Estimates from a network trained on simulations for materials that may not exist (not calculations).

With ML-r2SCAN, we obtain for yttrium fluoride (YF3) (space group P-3c1, #165) a predicted hydrostatic deformation potential of the lowest direct gap (dE/d ln V) of -4.89 eV. With ML-r2SCAN, we obtain for Cs2Na(NH2)3 (space group P-1) a conduction-band density-of-states effective mass of 0.44 m0.